Estimates for ideal, clean interfaces

* Fm-3m Co2MnSi(110) on P-421m BaTe3(001): ML-estimated r2SCAN+rVV10 (remark: this method failed a lab check: work of separation) W_sep 1.55 J/m^2
* orthorhombic ScSi(111) on orthorhombic LaRh(010): ML-estimated r2SCAN+rVV10 W_sep 1.8 J/m^2